Note: every value here is a machine-learned estimate of the named method's result; none was calculated or measured. Some random noise has been added.

When zircon-type ZrSiO4(100) coated with Sn(100), with B at an areal density of 10.1 nm^-2 at the boundary (remark: not checked against measurements) is treated with estimated r2SCAN, the separation energy per unit area (after relaxation, impurity kept on the side that minimizes the energy) is 0.5 J/m2.
For a substitutional N atom in the interfacial region of ZrGe/Ge(110) (remark: an idealized interface), the segregation energy (minimum dopant energy over interface sites minus its energy within the semiconductor) at the estimated r2SCAN level of theory is -3.17 eV.
Evaluating the neutral-pair binding energy for a single C interstitial and Cu occupying one Si site on neighbouring sites in SiGe, ordered as zinc blende (the real alloy is random) with estimated HSE06 gives 1.64 eV.
Within the estimated r2SCAN approximation, the bulk-to-interface segregation energy for Al occupying one Si site at the Nb3Rh (relaxed from COD 1538197)/SiGe(110) interface (remark: an idealized interface) takes the value about -1.47 eV.
Applied to Cu(001) on V2C(111) (ζ-Fe2N structure) with H at a coverage of 3/4 ML where the two meet (remark: not checked against measurements), estimated r2SCAN gives the work of adhesion (energy per area to part the interface into relaxed surfaces, leaving the impurity where the energy is lower) as about 1.7 J/m².
For Ni at a site normally held by Cu and the Ca_Cu substitutional defect side by side in cuprite Cu2O, we find the estimated HSE06 pair binding strength (energy by which the neutral pair lies below its separate neutral constituents) to be about 0.60 eV.
For Pd(001) on ZrO2(110) (polar orthorhombic hafnia structure) with O at 8.1 atoms per nm² between them (remark: this method failed a lab check: a work of adhesion's change between two substrates), the relaxed work of separation (cost per unit area of detaching the film, with the impurity on the more favourable face) at the estimated r2SCAN+rVV10 level of theory is about 1.44 J/m².
Estimated HSE06 defect-pair binding energy (all species neutral, positive for attraction) for a complex of Ni occupying one Hf site and the Au_i defect at nearest-neighbour separation in hafnon, HfSiO4: 3.8 eV.
We report the estimated r2SCAN relaxed work of separation for Au(111) bonded to pseudobrookite-type Ta3N5(011) with F at 12.5 atoms per nm² in between (remark: not checked against measurements) as 0.23 J/m2.
Note that the estimated HSE06 defect-pair binding energy (all species neutral, positive for attraction) for interstitial vanadium in the first coordination shell of an interstitial Ag atom in LaAlO3 is 0.3 eV.
In this work, the segregation energy (minimum dopant energy over interface sites minus its energy within the semiconductor) for an interface between BeAu and Si(111) containing the Ta interstitial (remark: an idealized interface) at the estimated r2SCAN level is -1.99 eV.
The pair stabilization energy (energy saved by combining two neutral defects into a neutral complex) that estimated HSE06 assigns to a complex of substitutional As and an interstitial Au atom at nearest-neighbour separation in diamond is 2.1 eV.
Within estimated HSE06, the neutral-state binding energy for a defect pair in CaF2 with the Hf_i defect next to a single In atom replacing Ca comes to 1.68 eV.
Here the association energy (energy released on pairing, with all species neutral) for one Ga atom in place of a host Sc atom immediately neighbouring substitutional Mn on the Sc site in Sc2O3 (Ia-3) is given by estimated HSE06 as 0.6 eV.
With exchange and correlation described by estimated HSE06, the incremental interstitial binding energy for the vacancy-centred Ge2V cluster in silicon with the Ti interstitial attached (remark: all defects neutral) is about 2.75 eV.
